Estimates, from a fitted model

ML-estimated formation energy [eV/atom]
Ba5Au2S8 (space group F222) = -1.64
AuOI = -0.11
RhSI (space group Pnma) = -0.43
CsCu2Te2 (space group I4/mmm, No. 139) = -0.53
NbPt = -0.62
Tl4P2Pb3S14 = -0.36
Mn3Se4 = -0.67
YAg3 (space group Pm-3m) = -0.23
Sb2Te5 = -0.06
Na4DyTiPO8 = -2.81
Ga7S10 = -1.07
NaAgS = -0.70
Sn0.98Ni0.02F2 = -2.31
O3Se8 = -0.28
Zn3H15C13I3Cl6 = -0.24
As2PtO7 = -1.11
NaMnO = -1.54
Na2Se5 = -0.54
MnO6Si2 = -2.66
GePd2 = -0.55
FePdO2 = -1.14
Cr4CO4 = -1.71
ErTeBr = -1.77
Co2Te2O7 = -1.24
Fe1.4828Cr0.4943P0.014O3 = -1.89
BiH2Cl = -0.23
ErTeI5 = -0.85
LuO (lutetium monoxide) = -3.09
CdCl3Na = -1.65
CoBr = -0.48
NbAl0.25Cu1.75 = -0.09
Li5Ir3 = -0.18